Estimates, from a fitted model

For each compound: ML-estimated Debye temperature [K]; ML-estimated heat of formation [eV per atom]; ML-estimated highest Γ-point phonon frequency [cm⁻¹]; ML-estimated compression modulus [GPa]; ML-estimated thermal conductivity [W m⁻¹ K⁻¹]
Ca2Pt3, 250, -0.87, 230, 120, 33.5
LuOCu4, 279, -0.75, 420, 130, 30.8
Tl1.57Pb0.43Pd, 154, -0.23, 150, 69, 17.6
Sb7Zr3, 285, -0.63, 210, 90, 6.7
KLi2, 188, 0.01, 260, 7.3, 43.5
SrZnNi, 226, -0.19, 220, 47, 26.0
Ga4Co3W, 390, -0.23, 280, 190, 25.4
YB2Pt2N, 352, -0.85, 1200, 220, 13.4